Machine-learning estimates, not calculations

ML-predicted r2SCAN+rVV10 gives YB12(111) (Fm-3m) deposited on In(101) (I4/mmm) a work of separation W_sep of 1.6 J/m2.
ML-predicted r2SCAN+rVV10 gives HoTe(100) (Fm-3m) deposited on ZrB12(100) (Fm-3m) a work of separation W_sep of 1.9 J/m2.